Formula, Space group, Method, Result
Co₂NbV₃O₁₂, "P1, triclinic", ML-r2SCAN+U, Debye temperature 456 K
Au₂SnO₅, "Pbam, orthorhombic", ML-r²SCAN, net magnetic moment 0.000 μB per atom
Sr6SmCdIn3Au7, C2/c, ML-r²SCAN, density 8.48 g/cm³
Y₂LuNiCu₂Al₃, "Amm2, orthorhombic", ML-r²SCAN, interband ε2 (0.5 eV) 58